Surrogate-model predictions

ML-r2SCAN+rVV10 run on hexagonal Zn(0001) covered by tetragonal YB4(001) finished: W_sep = 2.17 J/m^2
ML-r2SCAN+rVV10 run on rhombohedral RhF3(01-12) covered by tetragonal RbAlF4(001) finished: W_sep = 0.25 J/m^2
ML-r2SCAN+rVV10 run on Fm-3m YSe(100) on Fm-3m Mg2Sn(110) (remark: this method failed a lab check: work of separation) finished: W_sep = 0.74 J/m^2
ML-r2SCAN+rVV10 run on orthorhombic Ba2PdF6(100) covered by tetragonal LaOF(001) finished: W_sep = 1.43 J/m^2
ML-r2SCAN+rVV10 run on face-centered cubic Th(100) covered by ζ-Fe2N-type W2C(101) finished: W_sep = 3.94 J/m^2
ML-r2SCAN+rVV10 run on rhombohedral AgScO2(0001) covered by monoclinic MoO2(010) (remark: this method failed a lab check: work of separation) finished: W_sep = 1.02 J/m^2
ML-r2SCAN+rVV10 run on orthorhombic Sr2Si(100) covered by cubic TaN(100) (remark: this method failed a lab check: work of separation) finished: W_sep = 0.76 J/m^2
ML-r2SCAN+rVV10 run on cubic KZnF3(100) covered by cubic NaCl(100) finished: W_sep = 0.86 J/m^2
ML-r2SCAN+rVV10 run on C2/c Pd5B2(100) on I4/mcm TiSb2(112) finished: W_sep = 2.55 J/m^2
ML-r2SCAN+rVV10 run on P-6m2 WC(10-11) on Fm-3m CeO2(111) (remark: this method failed a lab check: work of separation) finished: W_sep = 2.64 J/m^2
ML-r2SCAN+rVV10 run on Pm-3m TmMg(100) on R-3m Bi4Se3(0001) finished: W_sep = 2.95 J/m^2
ML-r2SCAN+rVV10 run on Cmcm HfGe2(010) on Pnma SrCaSi(100) (remark: this method failed a lab check: work of separation) finished: W_sep = 1.32 J/m^2
ML-r2SCAN+rVV10 run on Ga2O3(100) (β-gallia structure)–Ce(001) interface (remark: this method failed a lab check: a work of adhesion's change between two substrates) finished: W_sep = 1.56 J/m^2
ML-r2SCAN+rVV10 run on rhombohedral Al4C3(0001) covered by monoclinic Nb2Se(001) (remark: this method failed a lab check: work of separation) finished: W_sep = 0.75 J/m^2
ML-r2SCAN+rVV10 run on cubic Ir(100) covered by hexagonal WN(10-12) finished: W_sep = 5.89 J/m^2
ML-r2SCAN+rVV10 run on rhombohedral RbLaO2(10-14) covered by L12 Ni3Si(100) (remark: this method failed a lab check: work of separation) finished: W_sep = 1.01 J/m^2
ML-r2SCAN+rVV10 run on orthorhombic PdSe2(001) covered by face-centered cubic Al(111) (remark: this method failed a lab check: work of separation) finished: W_sep = 0.94 J/m^2
ML-r2SCAN+rVV10 run on trigonal SrMg2Bi2(10-11) covered by rhombohedral HgIn(01-12) (remark: this method failed a lab check: work of separation) finished: W_sep = 0.72 J/m^2
ML-r2SCAN+rVV10 run on I4/mmm Ba2ZrO4(001) on Fd-3m MgAl2O4(100) finished: W_sep = 1.46 J/m^2
ML-r2SCAN+rVV10 run on H-phase Ti2AlN(0001) covered by cubic YP(100) finished: W_sep = 2.65 J/m^2
ML-r2SCAN+rVV10 run on trigonal PtSe2(0001) covered by cubic ZrMo2(100) finished: W_sep = 2.79 J/m^2
ML-r2SCAN+rVV10 run on Immm CsS(010) on P-3m1 MgBr2(0001) finished: W_sep = 0.17 J/m^2
ML-r2SCAN+rVV10 run on face-centered cubic Au(111) covered by cubic YPt3(111) finished: W_sep = 3 J/m^2
ML-r2SCAN+rVV10 run on orthorhombic SrHfO3(010) covered by Cu3Au-type NbIr3(110) (remark: this method failed a lab check: work of separation) finished: W_sep = 2.44 J/m^2